These calculated values have been blurred a little, so none is exact

{"compound": "monoclinic hafnium oxide", "space_group": "#14", "system": "Hf-site La neighboring Hf-site Lu", "method": "approximate DFT-HSE06", "remark": "the host may rearrange around La_Hf–Lu_Hf(0)", "complex binding energy (neutral pair from neutral constituents, positive = bound) [eV]": 1.58}